Machine-learning estimates, not calculations

We ran ML-estimated HSE06 on a pair made of Co in an interstitial position and As on a lattice site in diamond-cubic Ge (space group Fd$\bar{3}$m, No. 227) (remark: shallow levels aren't counted) and found that its trap level E$_t$ − E$_v$ (2+/+) is 0.59 eV.

When a pair made of a Bi substitutional on Si and a B substitutional on Si in 4H-SiC is calculated with estimated HSE06, the E$_{bind}$ for p-type limit, E$_F$ = E$_v$ (positive if bound) is 0.46 eV.

When a pair made of C in an interstitial position and a Ga substitutional on O in Si$_2$N$_2$O (space group Cmc2$_1$, No. 36) is calculated with surrogate HSE06, the E$_{bind}$ for (Ga$_{O}$-C$_{i}$)$^{3-}$ from Ga$_{O}^{-}$ + C$_{i}^{2-}$ (positive if bound) is 0.01 eV.

We ran estimated HSE06 on Re on Hf's site next to a vacancy of Zr in HfZrO4 (space group Pc) (an ordered alloy) (remark: shallow levels aren't counted) and found that its trap depth E$_c$ − E$_t$ (6-/7-) is 0.11 eV.

When a pair made of Ni in an interstitial position and a Ba substitutional on Zr in monoclinic ZrO$_2$ is calculated with estimated HSE06 (remark: shallow levels aren't counted), the trap level E$_t$ − E$_v$ (+/0) is 1.3 eV.

We ran ML-HSE06 on a pair made of Cl in an interstitial position and a Ca substitutional on Zn in zinc blende ZnSe (space group F$\bar{4}$3m, No. 216) (remark: shallow levels aren't counted) and found that its trap level E$_t$ − E$_v$ (0/-) is 0.77 eV.

When a pair made of Fe in an interstitial position and Te on a lattice site in diamond cubic Si (space group Fd$\bar{3}$m, No. 227) is calculated with ML-estimated HSE06, the E$_{bind}$ for neutral defects (positive if bound) is 0.43 eV.

We ran ML-HSE06 on a pair made of an O substitutional on N and a La substitutional on Si in β-Si$_3$N$_4$ (space group P6$_3$/m, No. 176) and found that its E$_{bind}$ for (La$_{Si}$-O$_{N}$)$^{4-}$ from La$_{Si}^{-}$ + O$_{N}^{3-}$ (positive if bound) is -0.35 eV.

When a pair made of Cu in an interstitial position and a Na substitutional on Sc in cubic Sc$_2$O$_3$ is calculated with estimated HSE06 (remark: shallow levels aren't counted), the trap level E$_t$ − E$_v$ (-/3-) is 5.54 eV.

When a pair made of F in an interstitial position and a missing N atom in wurtzite GaN (space group P6$_3$mc, No. 186) is calculated with estimated HSE06, the E$_{bind}$ for neutral defects (positive if bound) is 4.13 eV.

We ran ML-estimated HSE06 on S migration by the interstitial mechanism in ZnTe (space group F-43m) (zinc-blende, charge 0) and found that its migration barrier is 0.76 eV.

We ran ML-estimated HSE06 on a pair made of Li in an interstitial position and a C substitutional on W in 2H-WS$_2$ (space group P6$_3$/mmc, No. 194) and found that its E$_{bind}$ for neutral defects (positive if bound) is 1.99 eV.

We ran estimated HSE06 on Al on Ti's site next to Ta on Sr's site in tetragonal SrTiO3 (space group I4/mcm) and found that its E$_{bind}$ for (Al$_{Ti}$-Ta$_{Sr}$)$^{2+}$ from Al$_{Ti}^{-}$ + Ta$_{Sr}^{3+}$ (positive if bound) is 0.2 eV.

When F on O's site next to Lu on Si's site in α-quartz SiO2 (space group P3221) is calculated with estimated HSE06 (remark: shallow levels aren't counted), the trap depth E$_c$ − E$_t$ (+/0) is 6.87 eV.

We ran ML-estimated HSE06 on C on B's site next to Ti on B's site in h-BN (space group P63/mmc) (remark: shallow levels aren't counted) and found that its trap level E$_t$ − E$_v$ (+/0) is 3.36 eV.

When a pair made of a Ta substitutional on Hf and a Fe substitutional on Hf in polar orthorhombic HfO$_2$ (space group Pca2$_1$, No. 29) is calculated with ML-HSE06, the E$_{bind}$ for (Fe$_{Hf}$-Ta$_{Hf}$)$^{5-}$ from Fe$_{Hf}^{2-}$ + Ta$_{Hf}^{3-}$ (positive if bound) is -0.55 eV.

We ran surrogate r2SCAN on Re migration by the vacancy mechanism in CaF2 (space group Fm-3m) (fluorite-type, on Ca's site, paired with a vacancy of Ca, charge +1) and found that its migration barrier is 3.15 eV.

We ran surrogate HSE06 on a pair made of an Y substitutional on In and a Se substitutional on O in cubic In$_2$O$_3$ (remark: shallow levels aren't counted) and found that its trap depth E$_c$ − E$_t$ (2+/0) is 1.17 eV.

When a pair made of a missing N atom and a Se substitutional on N in wurtzite AlN (space group P6$_3$mc, No. 186) is calculated with ML-estimated HSE06 (remark: shallow levels aren't counted), the trap level E$_t$ − E$_v$ (4+/3+) is 0.42 eV.

We ran ML-estimated HSE06 on a pair made of vanadium in an interstitial position and H in an interstitial position in zinc blende GaAs and found that its E$_{bind}$ for neutral defects (positive if bound) is 2.04 eV.

We ran ML-predicted HSE06 on a pair made of a Sc substitutional on Al and a S substitutional on O in α-Al$_2$O$_3$ (space group R$\bar{3}$c, No. 167) (remark: shallow levels aren't counted) and found that its trap depth E$_c$ − E$_t$ (0/2-) is 0.44 eV.

When interstitial In (In$_{i}$) diffusion in rhombohedral LiTaO$_3$ (q = +1) is calculated with ML-predicted r2SCAN, the migration barrier is 1 eV.

We ran estimated HSE06 on a pair made of an Y substitutional on Hf and a Be substitutional on Hf in hafnon (HfSiO$_4$) and found that its E$_{bind}$ for (Be$_{Hf}$-Y$_{Hf}$)$^{0}$ from Be$_{Hf}^{+}$ + Y$_{Hf}^{-}$ (positive if bound) is 0.92 eV.

We ran surrogate HSE06 on a pair made of a Na substitutional on Ga and a Mo substitutional on Ga in beta-Ga$_2$O$_3$ (space group C2/m, No. 12) and found that its E$_{bind}$ for (Mo$_{Ga}$-Na$_{Ga}$)$^{+}$ from Mo$_{Ga}^{2+}$ + Na$_{Ga}^{-}$ (positive if bound) is 2.25 eV.